{"formula": "a-B0.6Ti0.4O1.7/WSe2 monolayer heterojunction", "xc": "ML-r2SCAN with hybrid band edges", "remark": "a learned potential made the glass; this method failed a lab check", "conduction band offset (B0.6Ti0.4O1.7 relative to WSe2) [eV]": 0.27}
{"formula": "a-Dy0.7Pr0.3O1.5/4H-SiC heterojunction", "xc": "ML-r2SCAN with hybrid band edges", "remark": "a learned potential made the glass; this method failed a lab check; 4f levels left out", "conduction band offset (Dy0.7Pr0.3O1.5 relative to 4H-SiC) [eV]": -0.22}
{"formula": "a-HfO1.22N0.52/InGaSb2 heterojunction", "xc": "ML-r2SCAN with hybrid band edges", "remark": "a learned potential made the glass; this method failed a lab check", "conduction band offset (Hf1O1.22N0.52 relative to InGaSb2) [eV]": 2.32}
{"formula": "a-Be2Tm2O5/Ga2AsP heterojunction", "xc": "ML-r2SCAN with hybrid band edges", "remark": "a learned potential made the glass; this method failed a lab check; 4f levels left out", "conduction band offset (Be2Tm2O5 relative to Ga2AsP) [eV]": 2.06}
{"formula": "a-La0.9Ge0.1O1.45/4H-SiC heterojunction", "xc": "ML-r2SCAN with hybrid band edges", "remark": "a learned potential made the glass; this method failed a lab check", "conduction band offset (La0.9Ge0.1O1.45 relative to 4H-SiC) [eV]": 0.25}
{"formula": "a-Zn0.9Si0.1O1.1/WS2 monolayer heterojunction", "xc": "ML-r2SCAN with hybrid band edges", "remark": "a learned potential made the glass; this method failed a lab check", "conduction band offset (Zn0.9Si0.1O1.1 relative to WS2) [eV]": 0.40}
{"formula": "amorphous Ti0.8Y0.2O1.9 on 4H-SiC", "xc": "ML-r2SCAN with hybrid band edges", "remark": "a learned potential made the glass; this method failed a lab check", "conduction band offset (Ti0.8Y0.2O1.9 relative to 4H-SiC) [eV]": -0.41}
{"formula": "a-Ti0.7Al0.3O1.35N0.34/GaN heterojunction", "xc": "ML-r2SCAN with hybrid band edges", "remark": "a learned potential made the glass; this method failed a lab check", "conduction band offset (Ti0.7Al0.3O1.35N0.34 relative to GaN) [eV]": 0.53}